ML estimates for known or invented materials (not simulated directly).

When Mg2CdSe3 in Cc is calculated with ML-DFT (r2SCAN), the ε_elec from r2SCAN is 4.83. When tetragonal Lu2S4Sn in #84 is calculated with ML-DFT (r2SCAN), the ε_elec from r2SCAN is 7.59. We ran ML-hybrid DFT (HSE06) on hexagonal HoI3 in #176 and found that its electronic dielectric constant is 4.54. When Mg4SiS6 in Cc is calculated with ML-DFT (r2SCAN), the ε_elec from r2SCAN is 4.34. We ran ML-HSE06, on the structure from r²SCAN+U on monoclinic CdGe3HfO13Pt2 in #3 and found that its electronic dielectric constant is 4.97. When monoclinic Br6K2Tc in #14 is calculated with ML-hybrid DFT (HSE06), the electronic dielectric constant is 3.64. We ran ML-HSE06, on the structure from r²SCAN+U on triclinic CuFeO7P2 in #2 and found that its electronic dielectric constant is 3.24. We ran ML-DFT (r2SCAN) on monoclinic H19C14N7O5 in #12 and found that its ε_elec from r2SCAN is 2.81. When RbKNb2O6 in P4/mmm is calculated with ML-DFT (r2SCAN), the ε_elec from r2SCAN is 5.61. When orthorhombic Dy2MgS4 in #62 is calculated with ML-hybrid DFT (HSE06), the electronic dielectric constant is 4.81. When orthorhombic Be4Cd2S5Te5Zn4 in #59 is calculated with ML-r²SCAN and r²SCAN+rVV10, the electronic dielectric constant is 6.48. When CaRh(PO4)2 in C2/m is calculated with ML-hybrid DFT (HSE06), the electronic dielectric constant is 4.04. When Gd2SnO5 in C2/c is calculated with ML-hybrid DFT (HSE06), the electronic dielectric constant is 3.82. We ran ML-DFT (r2SCAN) on cubic AgF6GaRb2 in #225 and found that its ε_elec from r2SCAN is 2.33. When Cu2FeRh3O7 in P63/mmc is calculated with ML-r²SCAN+U and HSE06, the electronic dielectric constant is 7.63. We ran ML-HSE06, on the structure from r²SCAN+U on monoclinic CuKLaO3 in #12 and found that its electronic dielectric constant is 4.07.